Rough figures, taken from calculations and perturbed at random

| Compound | Symmetry | Case | Method | Result |
|---|---|---|---|---|
| InP | F-43m | Al migration by the interstitial mechanism, zinc-blende, charge +1 | approximate r2SCAN | migration barrier (in all three dimensions) 0.58 eV |
| Y3Al5O12 | - | N_int in charge state -1, garnet | approximate HSE06 | diffusion barrier (along [1 1 -1]) 0.93 eV |